Machine-learning estimates, not calculations

| compound | space group | case | theory | remark | result |
|---|---|---|---|---|---|
| 4H-SiC | P6$_{3}$mc, hexagonal | pair made of a magnesium dopant on a silicon site and a copper interstitial defect | estimated HSE06 hybrid DFT | - | binding energy (positive if they attract) (Mg_Si(-2) + Cu_i(+1) → Mg_Si–Cu_i(-1)) 1.7 eV |
| Si | - | pair made of a substitutional zinc atom and a nitrogen interstitial defect | surrogate HSE06 hybrid DFT | shallow levels aren't counted | transition level above valence band (+1/0) 0.28 eV |
| beta-Si$_{3}$N$_{4}$ | P6$_{3}$/m, hexagonal | pair made of a boron dopant on a silicon site and a vanadium interstitial defect | ML-estimated HSE06 hybrid DFT | - | binding energy (positive if they attract) (B_Si(-1) + vanadium_i(0) → B_Si–vanadium_i(-1)) 0.59 eV |
| GaN | - | pair made of nitrogen on the gallium site and a beryllium interstitial defect | ML-HSE06 hybrid DFT | shallow levels aren't counted | transition level above valence band (+1/0) 2.75 eV |
| ZrO2 | P21/c | Se migration by the vacancy mechanism, monoclinic, on O's site, paired with a vacancy of O, charge +2 | ML-HSE06 hybrid DFT | - | migration barrier 2.35 eV |
| monoclinic HfO$_{2}$ | P2$_{1}$/c, monoclinic | pair made of a boron dopant on a hafnium site and a lithium interstitial defect | ML-estimated HSE06 hybrid DFT | - | binding energy (positive if they attract) (between neutral defects) 5.94 eV |
| CdTe | - | pair made of a lithium dopant on a cadmium site and a manganese interstitial defect | surrogate HSE06 hybrid DFT | shallow levels aren't counted | transition level above valence band (+1/0) 0.73 eV |
| HfZrO$_{4}$ | Pc, monoclinic | pair made of an antimony dopant on a zirconium site and an yttrium dopant on a zirconium site, ordered alloy phase | ML-estimated HSE06 hybrid DFT | - | binding energy (positive if they attract) (Sb_Zr(+1) + Y_Zr(-1) → Sb_Zr–Y_Zr(0)) 0.23 eV |
| alpha-Al$_{2}$O$_{3}$ | - | pair made of an indium dopant on an aluminum site and a potassium interstitial defect | ML-estimated HSE06 hybrid DFT | shallow levels aren't counted | transition level above valence band (+1/-1) 6.97 eV |
| AlN | - | pair made of an arsenic dopant on a nitrogen site and a sulfur dopant on a nitrogen site | ML-HSE06 hybrid DFT | shallow levels aren't counted | transition level above valence band (+3/+2) 0.33 eV |
| cubic Y2O3 | Ia-3 | Be on Y's site next to P on Y's site | ML-HSE06 hybrid DFT | shallow levels aren't counted | transition level above valence band (+3/+2) 0.82 eV |
| zinc-blende ZnS | - | pair made of an yttrium dopant on a zinc site and a beryllium interstitial defect | ML-predicted HSE06 hybrid DFT | shallow levels aren't counted | transition level above valence band (+3/+1) 1.86 eV |
| cubic BAs | F-43m | In on B's site next to Zn on B's site | surrogate HSE06 hybrid DFT | - | binding energy (positive if they attract) (between neutral defects) 0 eV |
| α-quartz SiO$_{2}$ | P3$_{2}$21, trigonal | pair made of an iodine dopant on an oxygen site and an yttrium dopant on a silicon site | surrogate HSE06 hybrid DFT | - | binding energy (positive if they attract) (I_O(+1) + Y_Si(0) → I_O–Y_Si(+1)) 2.6 eV |
| diamond (C) | - | pair made of a substitutional nitrogen atom and a chromium interstitial defect | estimated HSE06 hybrid DFT | shallow levels aren't counted | transition level above valence band (+2/+1) 0.72 eV |